# Predictions of a model fitted to DFT for real and hypothetical materials (not calculations)

ML-r²SCAN+rVV10 run on amorphous Ti55Ge45 oxynitride with 7% N (remark: a learned potential made the glass) finished: material density = 4.05 g cm⁻³